Machine-learning estimates, not calculations

[surrogate r²SCAN+rVV10] Pnma PdSi(101) on P212121 GeF2(011) (remark: this method failed a lab check: work of separation): work of interfacial separation = 0.55 J m-2
[surrogate r²SCAN+rVV10] monoclinic Ga2O3(100) with a MAX-phase Ti2GaN(0001) overlayer (remark: this method failed a lab check: work of separation): work of interfacial separation = 2.61 J m-2
[surrogate r²SCAN+rVV10] tetragonal BaNb7O9(001) with a tetragonal CuAl2(211) overlayer: work of interfacial separation = 1.29 J m-2
[surrogate r²SCAN+rVV10] P4/mmm TiAl(110) on Fd-3m Co3O4(100) (remark: this method failed a lab check: work of separation): work of interfacial separation = 5.87 J m-2
[surrogate r²SCAN+rVV10] cubic SrTe(100) with a WC-type MoP(10-10) overlayer (remark: this method failed a lab check: work of separation): work of interfacial separation = 0.73 J m-2
[surrogate r²SCAN+rVV10] Fm-3m AcH2(110) on P21/m Ta2Se3(10-1): work of interfacial separation = 1.08 J m-2
[surrogate r²SCAN+rVV10] orthorhombic Sr2In2O5(100) with a cubic BaMoO3(110) overlayer (remark: this method failed a lab check: work of separation): work of interfacial separation = 2.84 J m-2
[surrogate r²SCAN+rVV10] orthorhombic RuGa2(001) with a cubic ScAl3(100) overlayer (remark: this method failed a lab check: work of separation): work of interfacial separation = 2.98 J m-2
[surrogate r²SCAN+rVV10] β-Lu2Si2O7(110) with a tetragonal GeO2(110) overlayer: work of interfacial separation = 0.94 J m-2
[surrogate r²SCAN+rVV10] Na(110)/LaGaO3(100) (remark: this method failed a lab check: a work of adhesion's change between two substrates): work of separation (WoS) = 0.92 J m-2
[surrogate r²SCAN+rVV10] MAX-phase Ti2AlN(0001) with a tetragonal TaMoN(001) overlayer: work of interfacial separation = 3.38 J m-2
[surrogate r²SCAN+rVV10] half-Heusler HoNiSb(110) with a monoclinic Al2O3(100) overlayer: work of interfacial separation = 0.67 J m-2